Machine-learning estimates, not calculations

Crystal & Space group & Case & Theory & Result \\
\hline
diamond & - & extra, interstitial Na atom beside an As_C substitution & surrogate HSE06 & binding energy in the neutral charge state 1.62 eV \\
α-GaN & - & As_N-Lu_Ga pair & surrogate HSE06 & association energy for As_N(+1) + Lu_Ga(0) → As_N–Lu_Ga(+1) -0.15 eV \\
α-quartz SiO2 & P3221 & Cu-on-Si substitution directly beside C substituting for O & estimated HSE06 & defect-pair binding energy for C_O(+2) + Cu_Si(-1) → C_O–Cu_Si(+1) 7.55 eV \\
zinc-blende AlAs & F-43m & Mg substituting for Al next to a P atom occupying an As site & ML-HSE06 & binding energy with pair and constituents neutral 0.22 eV \\